Rough figures, taken from calculations and perturbed at random.

Checked the approximate hybrid DFT (HSE06) shift of the band offsets (In0.5Al0.5As less InP) for Ga in place of Al or In at the interface of In0.5Al0.5As on InP(001) (1.43×10¹⁴ per cm²) and got 0.00 eV.
Approximate DFT (r2SCAN) | the O interstitial at the interface between Ge and the Si(110) substrate (areal density 1.59 × 10¹⁴ cm⁻²) | shift of the band offsets (Ge less Si) | about 0.0 eV
The value we adopt for the approximate hybrid DFT (HSE06) shift of the band offsets (Si0.5Ge0.5 less Si) of tin substituted for germanium or silicon at the interface of Si0.5Ge0.5 grown on Si(001) (areal density 1.69 × 10¹⁴ cm⁻²) (remark: the alloy is an ordered stand-in) is 0.00 eV.
What does approximate DFT (r2SCAN) give for the shift of the band offsets (In0.5Al0.5As less In0.5Ga0.5As) of interfacial As-site N in the In0.5Al0.5As/In0.5Ga0.5As(001) heterostructure (areal density 0.72 × 10¹⁴ cm⁻²)? about 0.03 eV.
For interstitial O at the Ge/Si0.25Ge0.75(001) interface (areal density 1.59 × 10¹⁴ cm⁻²) (remark: the alloy is an ordered stand-in), we find the approximate DFT (r2SCAN) shift of the band offsets (Ge less Si0.25Ge0.75) to be -0.04 eV.
In approximate DFT (r2SCAN), the shift of the band offsets (In0.5Al0.5P less In0.5Ga0.5P) associated with interfacial P-site Sb in the In0.5Al0.5P/In0.5Ga0.5P(001) heterostructure (areal density 0.78 × 10¹⁴ cm⁻²) is about 0.00 eV.
Question: For interfacial N-site Te in the Al0.25Ga0.75N/GaN(0001) heterostructure (areal density 2.85 × 10¹⁴ cm⁻²), what is the shift of the band offsets (Al0.25Ga0.75N less GaN) in approximate hybrid DFT (HSE06)? Answer: about 0.10 eV.
Approximate DFT (r2SCAN) predicts the shift of the band offsets (Si less Si0.75Ge0.25) for O as an interstitial at the interface of Si on Si0.75Ge0.25(001) (0.83×10¹⁴ per cm²) (remark: the alloy is an ordered stand-in; a nearly equal site gives another shift) to be about 0.00 eV.
For reference, the approximate hybrid DFT (HSE06) shift of the band offsets (In0.5Al0.5P less In0.5Ga0.5P) for interfacial P-site N in the In0.5Al0.5P/In0.5Ga0.5P(001) heterostructure (areal density 1.55 × 10¹⁴ cm⁻²) is about -0.01 eV.
Density functional theory with approximate DFT (r2SCAN) puts the shift of the band offsets (In0.5Al0.5P less In0.5Ga0.5P) for interfacial P-site Bi in the In0.5Al0.5P/In0.5Ga0.5P(001) heterostructure (areal density 0.78 × 10¹⁴ cm⁻²) at about 0.0 eV.
For GaAs on Ge(001) with C incorporated on Ge sites at the interface (areal density 1.55 × 10¹⁴ cm⁻²), we find the approximate hybrid DFT (HSE06) shift of the band offsets (GaAs less Ge) to be about 0.08 eV.
We report the approximate DFT (r2SCAN) shift of the band offsets (In0.5Ga0.5P less GaAs) for Sc replacing Ga or In at the interface of In0.5Ga0.5P grown on GaAs(001) (areal density 0.78 × 10¹⁴ cm⁻²) as about -0.01 eV.
